Learned estimates of DFT results (not simulated directly).

Calculations on monolayer MoTe2 on VN(100) with ML-r2SCAN+rVV10 with HSE06 band edges (remark: this method failed a lab check) yield a ΦBn of 0.30 eV.

With ML-r2SCAN+rVV10 with HSE06 band edges, we obtain for Ir(110)/single-layer GeS (remark: this method failed a lab check) a ΦBn of 0.91 eV.

With ML-r2SCAN+rVV10 with HSE06 band edges, we obtain for Cd(0001)/single-layer Bi2Te3 (remark: this method failed a lab check) a ΦBn of -0.80 eV.

Calculations on monolayer MoSe2 on In(101) with ML-r2SCAN+rVV10 with HSE06 band edges (remark: this method failed a lab check) yield a ΦBn of 0.41 eV.

With ML-r2SCAN+rVV10 with HSE06 band edges, we obtain for Ru(10-10)/single-layer phosphorene (remark: this method failed a lab check) a ΦBn of 0.58 eV.

With ML-r2SCAN+rVV10 with HSE06 band edges, we obtain for Re(0001)/single-layer h-BN (remark: this method failed a lab check) a ΦBn of 2.15 eV.

Calculations on Ru(0001)/single-layer InSe with ML-r2SCAN+rVV10 with HSE06 band edges (remark: this method failed a lab check) yield a ΦBn of 0.46 eV.

With ML-r2SCAN+rVV10 with HSE06 band edges, we obtain for monolayer MoSe2 on PdTe2 (remark: this method failed a lab check) a ΦBn of 0.92 eV.

Calculations on PdTe2/single-layer α-In2Se3 (octahedral In down) with ML-r2SCAN+rVV10 with HSE06 band edges (remark: this method failed a lab check) yield a ΦBn of -0.30 eV.

With ML-r2SCAN+rVV10 with HSE06 band edges, we obtain for Hf(10-10)/single-layer MoS2 (remark: this method failed a lab check) a ΦBn of 0.98 eV.

With ML-r2SCAN+rVV10 with HSE06 band edges, we obtain for HfTe2/single-layer SnS (remark: this method failed a lab check) a ΦBn of 1.73 eV.

With ML-r2SCAN+rVV10 with HSE06 band edges, we obtain for Y(10-10)/single-layer PbI2 (remark: this method failed a lab check) a ΦBn of 1.19 eV.

Calculations on monolayer h-BN on TiC(100) with ML-r2SCAN+rVV10 with HSE06 band edges (remark: this method failed a lab check) yield a ΦBn of 3.08 eV.

With ML-r2SCAN+rVV10 with HSE06 band edges, we obtain for ZrSiS/single-layer ZrS3 (remark: this method failed a lab check) a ΦBn of 0.24 eV.

Calculations on Td-WTe2/single-layer SnS with ML-r2SCAN+rVV10 with HSE06 band edges (remark: this method failed a lab check) yield a ΦBn of 1.59 eV.

With ML-r2SCAN+rVV10 with HSE06 band edges, we obtain for TiC(100)/single-layer antimonene (remark: this method failed a lab check) a ΦBn of 0.86 eV.